# A fitted model's guesses for real and hypothetical materials (not simulated directly)

| Compound | Theory | Unrelaxed work of separation [J/m²] |
|---|---|---|
| monolayer WSSe (Se side down) on Rh(110) | ML-r2SCAN+rVV10 | 1.41 |
| monolayer HfSe2 on Tl(10-10) | ML-r2SCAN+rVV10 | 0.48 |
| monolayer MoSSe (Se side down) on Sb(0001) | ML-r2SCAN+rVV10 | 0.24 |
| monolayer MoS2 on V(110) | ML-r2SCAN+rVV10 | 2.55 |
| GaTe monolayer/Nb2CS2 interface | ML-r2SCAN+rVV10 | 0.27 |
| monolayer SnS on Ti(10-11) | ML-r2SCAN+rVV10 | 4.85 |
| monolayer WSSe (S side down) on Ir(110) | ML-r2SCAN+rVV10 | 1.72 |
| h-BN monolayer/TaC(100) interface | ML-r2SCAN+rVV10 | 0.42 |